compound & space group & method & estimated energy gap [eV] \\
\hline
Nb2Al4PbO11 & P21 & ML-HSE06 & 1.94 \\